crystal, space group, method, maximum phonon wavenumber [cm^-1]
Sr2Rh3O8, "C2/m, #12", ML-r2SCAN+U, 660
Al2Si2O5(OLi)4, "P1, #1", ML-r2SCAN+rVV10, 1104